Estimates, from a fitted model

# ML-estimated band gap [eV]; ML-estimated highest phonon frequency [cm⁻¹]
Bi2Te1.9S1.1 (#166) 0.27 200
CsMg4P3 (P4/mmm) 2.00 360
O7Te2Y2 3.58 750
Ba3.9Ce0.33Ge0.67Sb1.1S8 2.31 420
Nb2O6Ti (#136) 0.25 770
NbS7Te2Tl 1.47 440
MnO21P3Sc3Se7 3.80 1000
CsCu2Fe3O7 1.64 720
Cl6Cs2KSb 3.19 280
Gd0.99Tb0.01MnO3 1.21 640
GaLiO6Te2 4.27 810
CeKSi0.99Ge0.01Se4 2.32 440
B2Mo(ZnS2)6 2.47 780
Al0.1In1.9S3 2.24 400
BaH2O7Ta2 3.89 2000
O6RuSrTa 1.14 790
WSe1.37Te0.63 1.37 300
Zn0.58Cd0.42S 2.96 340
NaNd3Si0.5Ge0.5S7 2.77 490
Er2HfS4.25Te0.75 1.37 360
Br2CrHg3I3Te2 1.56 260
Al2Cd4CoF21Pb2 4.65 610
Cr3K3Sb3Se12Zr 0.87 280
AgGa5S8 (#227) 2.54 410